Machine-learning estimates, not calculations

## Pnma PtSi(101) on Pa-3 PdAs2(111)
estimated r²SCAN+rVV10 results
work of separation W_sep: 2.19 J m⁻²

## rhombohedral YOF (0001) on top of scheelite-type CaZnF4 (101)
estimated r²SCAN+rVV10 results
work of separation W_sep: 0.67 J m⁻²

## Pnma Sr3SiO(100) on Fm-3m LiI(110)
estimated r²SCAN+rVV10 results
work of separation W_sep: 0.56 J m⁻²

## Pm-3m MgAg(110) on P4/mcc TaTe4(100)
estimated r²SCAN+rVV10 results
work of separation W_sep: 0.92 J m⁻²

## rock-salt TbAs (100) on top of hexagonal MoC (10-10)
estimated r²SCAN+rVV10 results
work of separation W_sep: 2.23 J m⁻²

## tetragonal V3B2 (100) on top of cubic Na2S (110)
estimated r²SCAN+rVV10 results
remark: this method failed a lab check: work of separation
work of separation W_sep: 1.45 J m⁻²

## P-3m1 PdTe2(0001) on P-3m1 Ag2F(01-11)
estimated r²SCAN+rVV10 results
work of separation W_sep: 0.99 J m⁻²

## cubic LaPd3 (100) on top of orthorhombic BiInO3 (100)
estimated r²SCAN+rVV10 results
remark: this method failed a lab check: work of separation
work of separation W_sep: 1.9 J m⁻²

## bcc Nb (111) on top of cubic Si (100)
estimated r²SCAN+rVV10 results
remark: this method failed a lab check: work of separation
work of separation W_sep: 4.34 J m⁻²

## rhombohedral Ni3Se2 (10-11) on top of MAX-phase Zr2InN (0001)
estimated r²SCAN+rVV10 results
work of separation W_sep: 3.47 J m⁻²

## cubic Ir (110) on top of trigonal Co2AlSi2 (0001)
estimated r²SCAN+rVV10 results
work of separation W_sep: 4.96 J m⁻²

## orthorhombic Ca3SiO (110) on top of hexagonal MoSe2 (0001)
estimated r²SCAN+rVV10 results
work of separation W_sep: 0.65 J m⁻²